# A fitted model's guesses for possibly hypothetical materials (not first-principles results)

A Ge-site vacancy (V_Ge) in orthorhombic strontium digermanide (under the most favorable growth conditions for the defect) was studied in ML-r2SCAN with HSE06 band edges (remark: further charges may be stable), where its energy of defect formation with the Fermi level at the gap centre equals 0.84 eV.
Within ML-r2SCAN with HSE06 band edges, a F-site vacancy (V_F) in RhFrF4 (#15) (under the most favorable growth conditions for the defect) (remark: further charges may be stable) is found to have an energy of defect formation with the Fermi level at the gap centre of 1.28 eV.